Compound & Space group & Case & Functional & Remark & Result \\
\hline
Al7Sr2Zn & P-4m2 & - & ML-DFT-r2SCAN & - & plasma energy 4.04 eV \\
MnCoAl12 & Amm2 & (120) surface & ML-DFT-r2SCAN & - & specific surface energy 1.29 J/m2 \\
In6NZr2(0001) surface & R-3m & - & ML-DFT-r2SCAN & - & workfunction 4.05 eV \\
PbHfxTi1−xO3 (x = 0.25)/CaHfxTi1−xO3 (x = 0.5) (substrate: PbHf0.75Sn0.25O3(001)) & - & - & an ML model of a dielectric-dependent hybrid with spin–orbit coupling & this method failed a lab check & conduction band lineup (CaHf0.5Ti0.5O3 measured from PbHf0.25Ti0.75O3) 0.89 eV \\
Ge7Ni35O5Te16Zr(110) surface & I4/mmm & - & ML-RPBE & - & N adsorption energy (RPBE) 0.70 eV \\
film of hexagonal HfB2 (0001) on cubic BAs (110) & - & - & ML-r²SCAN+rVV10 with HSE06 band edges & this method failed a lab check & Ec − EF at the interface 1.23 eV \\
MgSeO4·H2O(101) surface & C2/c & - & ML-DFT-PBEsol & - & specific surface energy 0.38 J/m2 \\
Ga3O16P4Te & Pm & - & ML-DFT-HSE06 & - & estimated VBM–CBM gap 1.25 eV \\